Predictions of a model fitted to DFT for materials that may not exist.

[ML-r2SCAN+rVV10] interface between Cr(110) and MoSi₂(101): interfacial separation = 1.90 Å
[ML-r2SCAN+rVV10] Mo(110) on Sr-ended SrMoO3(001) (cubic perovskite structure): interfacial separation = 2.53 Å
[ML-r2SCAN+rVV10] interface between Ni(001) and SnO₂(110): interfacial separation = 1.46 Å
[ML-r2SCAN+rVV10] Al3Sc(111) on Nb2C(01−11) (anti-CdI2 structure): interfacial separation = 2.18 Å
[ML-r2SCAN+rVV10] interface between CuPd(110) and KCl(001): interfacial separation = 2.71 Å
[ML-r2SCAN+rVV10] interface between CuAu(101) and layered boron nitride-type BN(0001): interfacial separation = 3.33 Å
[ML-r2SCAN+rVV10] interface between Rh(111) and Nb-ended Nb₂AlC(0001): interfacial separation = 2.23 Å
[ML-r2SCAN+rVV10] Fe(110) on BaO(110) (rock salt structure): interfacial separation = 2.00 Å
[ML-r2SCAN+rVV10] interface between Cu(001) and CaZrO₃(001): interfacial separation = 1.79 Å
[ML-r2SCAN+rVV10] interface between Ga(010) and ZrO2-ended BaZrO₃(001): interfacial separation = 2.24 Å
[ML-r2SCAN+rVV10] Os(0001) on OsB2(110) (ruthenium diboride structure): interfacial separation = 1.82 Å
[ML-r2SCAN+rVV10] interface between Mg(0001) and CdF₂(110): interfacial separation = 1.52 Å